# Estimates from a network trained on simulations for known or invented materials (not simulated directly)

Sr2Be6Al3 [P-62m] | ML-r2SCAN meta-GGA | interband ε2 (1.25 eV): 22.1
CuCaAu2 [Pmn21] | ML-r2SCAN meta-GGA | Young's modulus: 70 GPa